ML-r²SCAN predicts that YMg₈ScGa₄ (Cmmm) has a −ε′/ε″ (633 nm) of 0.32.